Estimated by a model fitted to DFT

Q: What does ML-estimated r2SCAN+rVV10 give for Cmcm Fe₃Al₂Si₄ (010)/P3̄m1 TiTe₂ (0001)?
A: The ideal work of separation is 1.12 J/m².

Task: estimate the ML-estimated r2SCAN+rVV10 result for P6₄22 TaSi₂ (0001)/Pm3̄m ScAl₃ (110).
Answer: ideal work of separation 3.1 J/m²